Approximate values from a learned model.

## Pt2ZrCu (I4_1/amd)
ML-r²SCAN results
energy of formation: -0.85 eV per atom

## Ti3Mn8Al (P3m1)
ML-r²SCAN results
bulk modulus: 80 GPa

## Td-MoTe2/monolayer MoSi2N4
ML-r²SCAN+rVV10 with HSE06 band edges results
remark: this method failed a lab check
electron barrier: 1.03 eV

## Ag2Hg2SiS5 (P2_1/m)
ML-r²SCAN results
mean electron mass: 0.204 electron masses

## AgAlSeS (Cc), Mg on Al's site
ML-r²SCAN with HSE06 band edges results
remark: further charges may be stable
transition level above valence band (0/-1): 0.30 eV

## TbZn2Si2 (P-3m1)
ML-r²SCAN results
remark: 4f levels left out
estimated band gap: 0.00 eV

## HfTi4N5 (R-3m), (0001) surface
an ML model of the study of adsorption in HSE06+D4 (starting from r²SCAN's structures) results
adsorption energy of N by HSE06+D4: -0.84 eV

## RbLi2YSe2Cl8 (Pma2)
ML-r²SCAN+rVV10 results
mean electron mass: 2.65 electron masses

## La3Zn (123) (Immm)
ML-r²SCAN results
work function: 3.03 eV

## Ta3Se5 (P1)
ML-r²SCAN results
bulk modulus: 78 GPa

## RhPtSn4 (P4/mmm), (100) surface
ML-RPBE results
adsorption energy of H by RPBE: 0.12 eV

## Ba3CaLa3I9N2Cl2 (I4mm)
ML-r²SCAN+rVV10 results
mean electron mass: 1.00 electron masses

## AlTeF (P21/m), interstitial Al
ML-DD-RSH-CAM results
remark: further charges may be stable
transition level above valence band (+1/0): 2.51 eV

## CaRh2Se4 (Pnma), iodine on the selenium site
ML-DD-RSH-CAM results
remark: further charges may be stable
transition level above valence band (+1/0): 1.01 eV

## Sr2GeO4 (Ama2)
ML-r²SCAN results
estimated band gap: 4.36 eV

## VSe2/monolayer ZrS2
ML-r²SCAN+rVV10 with HSE06 band edges results
remark: this method failed a lab check
electron barrier: 0.34 eV